| Crystal | Symmetry | Case | Theory | Remark | Result |
|---|---|---|---|---|---|
| Ag32Cu15Ge2O4(VO4)15 | P1 | - | ML-r²SCAN | - | E_f -1.29 eV per atom |
| monoclinic Li2SmInO4 | C2, No. 5 | - | ML-r²SCAN | - | ion-clamped dielectric constant 3.86 |
| triclinic C11H10Cu2I2N2S | P-1, No. 2 | - | ML-r2SCAN+rVV10 | without LO-TO splitting | top zone-centre optical mode 3181 1/cm |
| GdNiAl2 | Cmcm | - | ML-GGA-PBEsol | - | room-temperature resistivity 25.4 μΩ-cm |
| orthorhombic Y8Ga4Cu7Ni | Immm, No. 71 | - | ML-r²SCAN | - | E_f -0.42 eV per atom |
| ML PtSe2 supported on Cr (110) | - | - | ML-r2SCAN+rVV10 with HSE06 band edges | this method failed a lab check | electron barrier height 1.24 eV |
| Os3Ti on amorphous HfO2 | - | - | ML-r²SCAN | a learned potential made the glass; this method failed a lab check | effective workfunction Φ_eff 4.14 eV |
| YTe on GaP(001) | - | - | ML-r2SCAN with HSE06 band edges | this method failed a lab check | electron barrier height 1.00 eV |
| Ga2GeTe5 | R-3m | - | ML-r²SCAN | - | E_f -0.10 eV per atom |
| orthorhombic CuGaSeS | I2_12_12_1, No. 24 | O-for-Se substitution (O_Se), defect formation energy minimized over growth conditions | ML-r2SCAN with HSE06 band edges | further charges may be stable | energy of defect formation with the Fermi level at the gap centre 0.97 eV |
| V21Ga3Sn4Mo20 | P-31m | (2-1-11) surface | ML-r²SCAN | - | surface energy per unit area 2.63 J/m^2 |
| triclinic MgRhF6 | P-1, No. 2 | - | ML-r²SCAN | without LO-TO splitting | top zone-centre optical mode 627 1/cm |
| interface of PbSnxTi1−xO3 (x = 0.5) with LaGaxIn1−xO3 (x = 0.5) on a (001) LaScO3 substrate | - | - | an ML model of a dielectric-dependent hybrid + SOC | this method failed a lab check | valence band offset E_v(first layer) − E_v(second layer) 0.85 eV |
| a-Hf0.46Zn0.36Zr0.18Ox | - | - | ML-r2SCAN+rVV10 | a learned potential made the glass | formation energy E_f -3.12 eV per atom |
| monoclinic In9CuNi2P6S6 | P2/c, No. 13 | Gd-for-Cu substitution (Gd_Cu), defect formation energy minimized over growth conditions | ML-r2SCAN+rVV10 with HSE06 band edges | further charges may be stable | energy of defect formation with the Fermi level at the gap centre 1.09 eV |
| amorphous Si72Ta28 oxide | - | - | ML-r²SCAN | a learned potential made the glass | zero-frequency dielectric constant 6.22 |
| trigonal Na14Ni2O9 | P-3, No. 147 | (0001)-oriented surface, from the bulk band edges | ML-r2SCAN+U | - | E_vac − E_VBM 2.54 eV |
| cubic ordered Mg0.25Hg0.75S | P-43m, No. 215 | Pm-for-Hg substitution (Pm_Hg) | ML-DD-RSH-CAM | further charges may be stable; 4f levels left out | charge-state transition level (+/0) referenced to the VBM 1.73 eV |
| CeCaSb | Pnma | (102) surface | ML-RPBE | - | N adsorption energy (RPBE) -2.13 eV |
| Zn | R-3m | dilute Mn solute | ML-r2SCAN+rVV10 | - | enthalpy of solution from the pure element 0.19 eV |
| PtSc4Ge3O14 | R-3m | - | ML-r²SCAN | - | modulus of elasticity in shear 130 GPa |
| monolayer WSSe (S side down) on Al(110) | - | - | ML-r2SCAN+rVV10 | - | unrelaxed interfacial cleavage energy 0.59 J/m^2 |
| amorphous silicon boron aluminum yttrium oxynitride (Si0.63B0.19Al0.13Y0.05O0.779N0.691) | - | - | ML-r2SCAN+rVV10 | a learned potential made the glass | formation energy E_f -2.01 eV per atom |
| amorphous SiO2/HfO2 with a mixed-oxide dipole layer (50% Ca, 50% Ti) | - | - | ML-r²SCAN | a learned potential made the glass; this method failed a lab check; the HfO2 is largely crystalline | ΔV_T -0.442 V |